ML estimates for materials that may not exist (not simulated directly)

Within ML-r2SCAN+U, Ag2Ni3Cd3FePd(PO4)6 (C2) is found to have a saturation magnetization of 0.073 T.
CoCdSi (P4/nmm) was studied in ML-DFT-r2SCAN, where its saturation magnetization equals 0.034 T.
Within ML-DFT-r2SCAN, Y2AlVN4 (C2/m, #12) is found to have a saturation magnetization of 0.001 T.
Within ML-r2SCAN+rVV10, Rb7Na5Cd3Mn2Fe2Se14 (Cm, #8) is found to have a saturation magnetization of 0.003 T.